# A fitted model's guesses for materials that may not exist

[ML-r2SCAN+rVV10] Sr4Al4Sn5O16 (space group Ima2): electron effective mass = 0.9 m_e
[ML-DFT-r2SCAN] Ba2PdCuSb2 (space group P-6m2), (11-23) surface: work function = 3.3 eV
[ML-r2SCAN+rVV10] hexagonal tungsten disulfide (0001)/trigonal tellurium(10-10) interface (remark: this method failed a lab check): work of separation = 0.3 J/m²
[ML-HSE06 + SOC] Ga0.9375Al0.0625As–In0.5Ga0.5As0.875P0.125 heterointerface on AlAs(001) (remark: this method failed a lab check): hole barrier from the first layer into the second = -0.1 eV